Machine-learning estimates, not calculations

orthorhombic Bi2GeO5 (100)/anti-PbCl2-type Cs2S (100) by estimated r²SCAN+rVV10 => work of separation (WoS) 0.3 J/m2
fcc Pt (111)/rhombohedral Ti2O3 (01-12) by estimated r²SCAN+rVV10 => work of separation (WoS) 3.1 J/m2